Machine-learning estimates, not calculations

Q: What does ML-estimated r²SCAN+rVV10 give for a Rh (111) [Fm-3m]/ZrB<sub>2</sub> (11-20) [P6/mmm] junction?
A: The work of separation W<sub>sep</sub> is 5.21 J/m^2.

Q: What does ML-estimated r²SCAN+rVV10 give for a Si<sub>3</sub>Ge (112) [P-4m2] [diamond structure (110)]/InGaP<sub>2</sub> (112) [P-4m2] [zincblende (110)] junction?
A: The work of separation W<sub>sep</sub> is 2.42 J/m^2.

Task: estimate the ML-estimated r²SCAN+rVV10 result for a HfO<sub>2</sub> (10-1) [P2<sub>1</sub>/c]/ZrSe<sub>2</sub> (0001) [P-3m1] junction.
Answer: work of separation W<sub>sep</sub> 0.38 J/m^2

Task: estimate the ML-estimated r²SCAN+rVV10 result for a Hf<sub>3</sub>Te<sub>2</sub> (001) [I4/mmm]/CoSn<sub>2</sub> (110) [I4/mcm] junction.
Answer: work of separation W<sub>sep</sub> 0.42 J/m^2

Task: estimate the ML-estimated r²SCAN+rVV10 result for an Os (10-10) [P6<sub>3</sub>/mmc]/Dy (10-11) [P6<sub>3</sub>/mmc] junction.
Answer: work of separation W<sub>sep</sub> 4.29 J/m^2

Q: What does ML-estimated r²SCAN+rVV10 give for Cmmm Nb5B6(010) on P4/mmm NbRu(101)?
A: The work of separation W<sub>sep</sub> is 4.56 J/m^2.

Task: estimate the ML-estimated r²SCAN+rVV10 result for a LaPd<sub>3</sub> (100) [Pm-3m]/Ni (110) [Fm-3m] junction.
Answer: work of separation W<sub>sep</sub> 3.44 J/m^2

Task: estimate the ML-estimated r²SCAN+rVV10 result for a PdCoO<sub>2</sub> (0001) [R-3m]/CrB<sub>4</sub> (001) [Pnnm] junction.
Answer: work of separation W<sub>sep</sub> 5.27 J/m^2

Task: estimate the ML-estimated r²SCAN+rVV10 result for a HfO<sub>2</sub> (010) [Pbca]/NaF (100) [Fm-3m] junction.
Answer: work of separation W<sub>sep</sub> 0.83 J/m^2

Task: estimate the ML-estimated r²SCAN+rVV10 result for a Co<sub>2</sub>FeAl (100) [Fm-3m]/Y<sub>3</sub>Ge<sub>5</sub> (011) [Fdd2] junction.
Answer: work of separation W<sub>sep</sub> 3.79 J/m^2

Task: estimate the ML-estimated r²SCAN+rVV10 result for Ni (001) on top of polar orthorhombic hafnia-type HfO<sub>2</sub> (110) (remark: this method failed a lab check: a work of adhesion's change between two substrates).
Answer: work of separation W<sub>sep</sub> 2.22 J/m^2

Q: What does ML-estimated r²SCAN+rVV10 give for Pnnm NiSb2(010) on P6/mmm NbB2(10-11)?
A: The work of separation W<sub>sep</sub> is 1.31 J/m^2.

Q: What does ML-estimated r²SCAN+rVV10 give for a SrZnF<sub>4</sub> (001) [I4<sub>1</sub>/a]/AlInP<sub>2</sub> (100) [P-4m2] [zincblende (110)] junction?
A: The work of separation W<sub>sep</sub> is 1.22 J/m^2.

Q: What does ML-estimated r²SCAN+rVV10 give for a WC (11-20) [P-6m2]/NiTe<sub>2</sub> (0001) [P-3m1] junction?
A: The work of separation W<sub>sep</sub> is 1.8 J/m^2.

Q: What does ML-estimated r²SCAN+rVV10 give for P21/m MoTe2(001) on I4/mcm W5Si3(101)?
A: The work of separation W<sub>sep</sub> is 1.24 J/m^2.

Q: What does ML-estimated r²SCAN+rVV10 give for R-3m KErS2(0001) on I4/mcm TlInSe2(100)?
A: The work of separation W<sub>sep</sub> is 0.25 J/m^2.